At the ML-DFT (r2SCAN) level, orthorhombic Ir3Pd3Ta2 (Pmmm) shows a C_abs/V of a small sphere in water (400–700 nm) of 7.04 μm²/μm³.
At the ML-r²SCAN+rVV10 level, orthorhombic AsHgSbSn (I2_12_12_1) shows a C_abs/V of a small sphere in water (400–700 nm) of 10.4 μm²/μm³.
At the ML-DFT (r2SCAN) level, spinel copper cobalt sulfide shows a C_abs/V of a small sphere in water (400–700 nm) of 15.4 μm²/μm³.
According to ML-DFT (r2SCAN), monoclinic Al2PtRh4Sn (Cm) has a C_abs/V of a small sphere in water (400–700 nm) of 15.9 μm²/μm³.
At the ML-DFT (r2SCAN) level, tetragonal Co11PdSr3 (P4/mmm) shows a C_abs/V of a small sphere in water (400–700 nm) of 18.4 μm²/μm³.
At the ML-DFT (r2SCAN) level, Zr3Ir2InZnRh2 (Amm2) shows a C_abs/V of a small sphere in water (400–700 nm) of 11.1 μm²/μm³.
According to ML-DFT (r2SCAN), orthorhombic RuVY4 (Ama2) has a C_abs/V of a small sphere in water (400–700 nm) of 15.6 μm²/μm³.
According to ML-r²SCAN+rVV10, Tl4Se2S (Cmcm) has a C_abs/V of a small sphere in water (400–700 nm) of 10.5 μm²/μm³.
At the ML-DFT (r2SCAN) level, tetragonal Nb5NiTc4 (P4/mmm) shows a C_abs/V of a small sphere in water (400–700 nm) of 8.20 μm²/μm³.
At the ML-DFT (r2SCAN) level, trigonal La2RhRuZn8 (P-3m1) shows a C_abs/V of a small sphere in water (400–700 nm) of 15.6 μm²/μm³.
According to ML-DFT (r2SCAN), orthorhombic BaCr2Cu4Ga6Pd8 (Cmmm) has a C_abs/V of a small sphere in water (400–700 nm) of 19.2 μm²/μm³.
At the ML-DFT (r2SCAN) level, P6Zn5Si (Cmmm) shows a C_abs/V of a small sphere in water (400–700 nm) of 6.30 μm²/μm³.